| Formula | Space group | Functional | Predicted lowest direct bandgap [eV] |
|---|---|---|---|
| triclinic C2 Cl1 Hg1 K1 N2 | P1 | ML-r²SCAN+rVV10 | 3.6 |